Surrogate-model predictions

At the ML-r2SCAN+rVV10 level, Pm-3m HfRu(110) grown on Fm-3m PbTe(100) (remark: this method failed a lab check: work of separation) shows an ideal work of separation (W_sep) of 1.84 J m-2. At the ML-r2SCAN+rVV10 level, Pm-3m NbRh3(100) grown on R-3m YOF(0001) (remark: this method failed a lab check: work of separation) shows an ideal work of separation (W_sep) of 0.7 J m-2. At the ML-r2SCAN+rVV10 level, Fm-3m Li2S(111) grown on Pnma YCuS2(001) shows an ideal work of separation (W_sep) of 0.54 J m-2. According to ML-r2SCAN+rVV10, Pm-3m RuAl(110) grown on P4/nmm AgLaOS(102) (remark: this method failed a lab check: work of separation) has an ideal work of separation (W_sep) of 1.62 J m-2. According to ML-r2SCAN+rVV10, P-3m1 SrMg2Bi2(10-11) on P-3m1 SrMg2Sb2(10-11) has an ideal work of separation (W_sep) of 1.05 J m-2. According to ML-r2SCAN+rVV10, Ag(001) on TaB(101) (CrB structure) (remark: this method has passed no lab check, and failed one on pairs that react) has a separation work of 2.33 J m-2. According to ML-r2SCAN+rVV10, Fm-3m ScSe(100) grown on Fm-3m ZrN(100) has an ideal work of separation (W_sep) of 0.88 J m-2. At the ML-r2SCAN+rVV10 level, Ni(001) on V-ended V3Si(111) (A15 structure) (remark: this method has passed no lab check, and failed one on pairs that react) shows a separation work of 4.77 J m-2. According to ML-r2SCAN+rVV10, Fm-3m Rh(110) grown on Pnma Ir2Si(010) has an ideal work of separation (W_sep) of 4.62 J m-2. According to ML-r2SCAN+rVV10, Fm-3m Ca(100) grown on Pm-3m CoGa(110) has an ideal work of separation (W_sep) of 2.03 J m-2. At the ML-r2SCAN+rVV10 level, R3c BiFeO3(11-20) on Ia-3 Gd2O3(110) shows an ideal work of separation (W_sep) of 1.85 J m-2. At the ML-r2SCAN+rVV10 level, P63/mmc Ru2B3(10-11) grown on P63/mmc Ti2GaN(10-11) shows an ideal work of separation (W_sep) of 4.67 J m-2. According to ML-r2SCAN+rVV10, P63/mmc BN(0001) grown on P-3m1 BaMg2Bi2(0001) has an ideal work of separation (W_sep) of 0.37 J m-2. According to ML-r2SCAN+rVV10, Pnma NiGe(011) grown on I4/mmm TiAl3(112) has an ideal work of separation (W_sep) of 2.51 J m-2. According to ML-r2SCAN+rVV10, P63/mmc Ti(10-11) grown on Immm Rb2PtS2(011) (remark: this method failed a lab check: work of separation) has an ideal work of separation (W_sep) of 1.2 J m-2. According to ML-r2SCAN+rVV10, Im-3m Na(110) grown on Fm-3m Yb(110) has an ideal work of separation (W_sep) of 0.75 J m-2. At the ML-r2SCAN+rVV10 level, Pm-3m Mg3NF3(100) on Fm-3m LaN(100) shows an ideal work of separation (W_sep) of 0.78 J m-2. According to ML-r2SCAN+rVV10, Pm-3m CuAu3(110) grown on Pbcn CaNb2O6(100) (remark: this method failed a lab check: work of separation) has an ideal work of separation (W_sep) of 0.96 J m-2. At the ML-r2SCAN+rVV10 level, the interface between Pt(001) and CoSi(001) (remark: this method has passed no lab check, and failed one on pairs that react) shows a separation work of 4.18 J m-2. According to ML-r2SCAN+rVV10, Pm-3m TmTl(110) grown on R3c Ag3AsSe3(11-20) (remark: this method failed a lab check: work of separation) has an ideal work of separation (W_sep) of 1.75 J m-2. According to ML-r2SCAN+rVV10, Fm-3m CoSi2(111) on P-3m1 Sb2Te(0001) has an ideal work of separation (W_sep) of 0.81 J m-2. According to ML-r2SCAN+rVV10, Pnma Co2Si(001) grown on I4/mmm In(101) has an ideal work of separation (W_sep) of 2.36 J m-2. According to ML-r2SCAN+rVV10, Cmcm Zr3AlN(021) on P63/mmc Ru(0001) has an ideal work of separation (W_sep) of 4.82 J m-2. At the ML-r2SCAN+rVV10 level, R-3c Al2O3(0001) grown on R-3m Ba2NF(01-12) shows an ideal work of separation (W_sep) of 1.73 J m-2. According to ML-r2SCAN+rVV10, Fm-3m Co2MnSi(211) on Fm-3m Ir(111) has an ideal work of separation (W_sep) of 4.83 J m-2. According to ML-r2SCAN+rVV10, P6/mmm BaAg5(11-21) grown on Fd-3m Bi2Ir2O7(100) has an ideal work of separation (W_sep) of 1.86 J m-2. At the ML-r2SCAN+rVV10 level, P63mc InN(10-10) grown on R-3m NaN3(01-12) shows an ideal work of separation (W_sep) of 0.97 J m-2. According to ML-r2SCAN+rVV10, P-3m1 Ti2O(0001) on P6/mmm YSi2(10-11) has an ideal work of separation (W_sep) of 3.42 J m-2. According to ML-r2SCAN+rVV10, P4/mmm TaRu(101) on P21/c SrNb2O6(010) (remark: this method failed a lab check: work of separation) has an ideal work of separation (W_sep) of 2.02 J m-2. According to ML-r2SCAN+rVV10, P4/mmm TiAl(101) grown on P-3m1 BaMg2P2(10-11) (remark: this method failed a lab check: work of separation) has an ideal work of separation (W_sep) of 1.05 J m-2. According to ML-r2SCAN+rVV10, P6/mmm BaAg5(11-21) on I4/mmm NbPd3(112) has an ideal work of separation (W_sep) of 2.49 J m-2. At the ML-r2SCAN+rVV10 level, Pnma IrSi(101) grown on F-43m SiC(110) (remark: this method failed a lab check: work of separation) shows an ideal work of separation (W_sep) of 3.42 J m-2.